{"formula": "C24H40Te2", "sg": "P-1", "xc": "ML-r2SCAN+rVV10", "hole effective mass mp* [m₀]": 5.3}
{"formula": "interface of NaSbO3 with BiGaO3, (001) orientation, at the in-plane lattice constant of NdGaO3", "xc": "an ML model of a dielectric-dependent hybrid+SOC", "remark": "this method failed a lab check", "VBO (NaSbO3 relative to BiGaO3) [eV]": -1.81}
{"formula": "YRu2Ga2", "sg": "I4/mmm", "xc": "ML-r2SCAN", "ħω_p [eV]": 4.06}
{"formula": "PbZn3Se4", "sg": "Pmn21", "xc": "ML-r2SCAN", "shear modulus of elasticity [GPa]": 19.8}
{"formula": "amorphous As60La28Mg12 oxide", "xc": "ML-r2SCAN", "remark": "a learned potential made the glass", "E_form [eV atom⁻¹]": -2.52}
{"formula": "Na(110) on GaPO4(01−12) (berlinite structure)", "xc": "ML-r2SCAN+rVV10 with HSE06 band edges", "Schottky barrier to the conduction band [eV]": 1.69}
{"formula": "Ba4BiPS", "sg": "I4mm", "xc": "ML-r2SCAN", "ε(0)": 28.7}
{"formula": "MnHf2O6(501)", "sg": "Pnnm", "xc": "ML-r2SCAN", "ionisation energy [eV]": 6.81}
{"formula": "amorphous P49Al38Ti13 oxide", "xc": "ML-r2SCAN with HSE06's shift", "remark": "a learned potential made the glass; this method failed a lab check", "predicted Tauc optical gap [eV]": 4.39}
{"formula": "Be2SnThN4", "sg": "Pmc21", "xc": "ML-r2SCAN", "mean κ_lat at 300 K with no phonon–isotope scattering (r2SCAN phonon BTE) [W m⁻¹ K⁻¹]": 5.9}
{"formula": "ScV4BrO11", "sg": "P4212", "xc": "ML-r2SCAN", "electronic dielectric permittivity εel (r2SCAN meta-GGA)": 4.25}
{"formula": "ZrSi2N4", "sg": "R-3m", "xc": "ML-r2SCAN", "shear modulus of elasticity [GPa]": 67}
{"formula": "BaHfN2", "sg": "P4/nmm", "case": "(001) surface", "xc": "ML-r2SCAN+rVV10", "E_surf [J m⁻²]": 0.70}
{"formula": "1L WSe2/NiAl(110) interface", "xc": "ML-r2SCAN+rVV10 with HSE06 band edges", "remark": "this method failed a lab check", "Schottky barrier to the conduction band [eV]": 0.75}
{"formula": "KSrMoF6", "sg": "P-31c", "xc": "ML-r2SCAN+U and HSE06", "ε(0)": 5.26}
{"formula": "Cs2N2O4", "sg": "P21/c", "xc": "ML-r2SCAN", "electron effective mass m* [m₀]": 12.7}